These calculated values have been blurred a little, so none is exact

Task: estimate the approximate r2SCAN result for interstitial Na diffusion in hafnium(IV) oxide (No. 29) (polar orthorhombic, q=+1) (remark: 2 of the search's elastic bands or relaxations gave no result, which could hide a lower path).
Answer: migration barrier Em in the [0 0 1] direction 1.46 eV

Q: What does approximate HSE06 give for Si migration by the interstitial mechanism in AlN (P63mc) (wurtzite, charge 0)?
A: The ΔEm for migration in the (0 0 1) plane is 0.49 eV.

Task: estimate the approximate HSE06 result for Mg on Al's site next to Mg on Al's site in α-Al2O3 (R-3c) (remark: the host may rearrange around Mg_Al–Mg_Al(+2)).
Answer: binding energy (positive means attraction) for (Mg_Al–Mg_Al)[2+] formed from Mg_Al[+] + Mg_Al[+] -0.27 eV

Task: estimate the approximate r2SCAN result for V_O-mediated S_O diffusion in silicon(IV) oxide (No. 154) (α-quartz, q=+2) (remark: r2SCAN's barrier changed by +0.54 eV from the smaller supercell to the larger, so it may not be converged in the cell's size; The r2SCAN search in 72 sites also met a path whose top is at only about 2.7 eV; The lowest form's or the saddle's largest moves, in the smaller cell and then in HSE06, add up to over 0.8 Å, so HSE06's value is less sure).
Answer: 3D migration barrier 3.25 eV